Output of a DFT surrogate for real and hypothetical materials:

ML-r2SCAN gives Ca6MgZn3 in P21/m a plasma frequency of 2.4 eV.

ML-r2SCAN+rVV10 predicts that orthorhombic Zn2InPN4 in #31 has a bulk modulus of 184 GPa.